In0.9375Ga0.0625P/In0.125Al0.875Sb on InAs(001) / ML-HSE06+SOC (remark: this method failed a lab check) / valence band offset ΔE_v (positive if lower in In0.125Al0.875Sb): -0.57 eV
BePt (Cmcm), (110) surface plane / ML-r2SCAN / workfunction: 4.81 eV
Al15MgMn12Si10Ti (I-4m2), (001) surface plane / ML-RPBE / N adsorption energy (RPBE): -0.88 eV
scandium (Im-3m), dilute Te impurity / ML-r2SCAN / solution enthalpy referenced to the pure solute element: -1.73 eV
Pd2HgSiSeS3 (Cm) / ML-HSE06 / enthalpy of formation: -0.47 eV/atom
bct indium, dilute Ir impurity / ML-r2SCAN / solution enthalpy referenced to the pure solute element: 0.75 eV
yttrium tantalate (C2/c), Cl incorporated on the O sublattice (Cl_O) / ML-HSE06 (remark: further charges may be stable) / E(+/0) - E_VBM: 4.39 eV
BaSnO3/CaZrO3 on SrSnO3(001) / an ML model of a dielectric-dependent hybrid+SOC (remark: this method failed a lab check) / valence band offset ΔE_v (positive if lower in CaZrO3): -0.20 eV
film of cubic Ta(110) on rhombohedral Th3N4(0001) / ML-r2SCAN+rVV10 (remark: this method failed a lab check) / work of separation: 2.79 J m-2
HgMgTe (Hg fraction 0.0625)/In0.75Al0.25As0.125Sb0.875 heterostructure on a (001) InP0.1875Sb0.8125 substrate / ML-HSE06+SOC (remark: this method failed a lab check) / valence band offset ΔE_v (positive if lower in In0.75Al0.25As0.125Sb0.875): -1.23 eV
orthorhombic Cu2CdSiSe4(110) with a cubic Ir(100) overlayer / ML-r2SCAN+rVV10 with HSE06 band edges (remark: this method failed a lab check) / barrier height Φ_Bn: 0.61 eV
K3Mo2O8 (P-42c), 300 K / ML-r2SCAN / κ_L (isotopically pure): 0.58 W m⁻¹ K⁻¹